Please note that all values here are machine-learned estimates of the indicated method's results, not actual calculations or measurements. Some random noise has been added.

[surrogate r²SCAN] The separation energy per unit area (after relaxation, impurity kept on the side that minimizes the energy) for Pd(001) in contact with CdF2(111) across an interface containing 11.2 atoms of C per square nanometre (remark: not checked against measurements) is about 0.43 J/m2.
Within surrogate HSE, the E$_{bind}$ (> 0 is attractive) for neutral pair from neutral constituents for the Nb-Co pair (Nb$_{\mathrm{i}}$–Co$_{\mathrm{Si}}$) in diamond cubic Si comes to 2.4 eV.
Using surrogate r²SCAN, we find that the segregation energy per atom (most stable interface position minus a position inside the semiconductor) for As on the Si sublattice where ZrC meets Si(110) (remark: an idealized interface) is -1.46 eV.
The entry for an overlayer of Mg(0001) on YOF(0001) with 5.8e14 atoms/cm² of S at the buried interface (remark: this method failed a lab check: a work of adhesion's change between two substrates) records the surrogate r²SCAN+rVV10 film-substrate work of separation (including relaxation, with the impurity remaining on the surface where it is more stable) as 0.5 J/m2.
Here the film-substrate work of separation (including relaxation, with the impurity remaining on the surface where it is more stable) for RuAl(110) in contact with ScB2(10-11) across an interface containing 1/4 ML of S (remark: this method has passed no lab check, and failed one on pairs that react) is given by surrogate r²SCAN+rVV10 as about 1.33 J/m2.
With surrogate HSE, the pair binding energy (neutral pair from neutral constituents, positive if bound) for the N$_{\mathrm{i}}$–Ag$_{\mathrm{B}}$ pair in cubic boron arsenide is about 1.15 eV.
The surrogate HSE prediction for the pairing energy (positive if bound) for neutral pair from neutral constituents of the Agᵢ-P(O) complex in tetragonal germanium oxide is 2.6 eV.
For the (Si_S + Zn_Mo) complex in 2H-molybdenum(IV) sulfide, the surrogate HSE Eb (isolated defects minus complex) for neutral pair from neutral constituents is 1.12 eV.
If surrogate HSE is used for Bi on Sn's site next to interstitial Mo in rutile SnO2 (P42/mnm), the resulting binding energy (positive if they attract) (between neutral defects) is 1.6 eV.
Evaluating the dopant segregation energy for substitutional P on the Si site at the junction of Er and Si(111) (remark: an idealized interface) with surrogate r²SCAN gives about -0.81 eV.
For a Cr–Na defect pair (Cr$_{\mathrm{W}}$–Na$_{\mathrm{i}}$) in tungstenite (tungsten(IV) sulfide) (P6$_{3}$/mmc), the complex binding energy (neutral defects, positive if bound) expected from surrogate HSE is 1.68 eV.
System: a complex of a Fe interstitial defect and F at the C position in 4H-SiC (P6_3mc, no. 186); functional: surrogate HSE; E_bind (neutral defects, energy released on pairing): about 3.6 eV.
Using surrogate r²SCAN, we find that the interface segregation energy (lowest-energy interface site minus semiconductor bulk site) for an extra Sc atom between lattice sites placed at the YPd3 (relaxed from COD 1522384)-on-Ge(001) interface (remark: an idealized interface) is about -1.15 eV.
The binding energy (positive if they attract) (between neutral defects) obtained with surrogate HSE for the Al_{i}-S_{i} associate in cubic O3Sc2 is 5.8 eV.
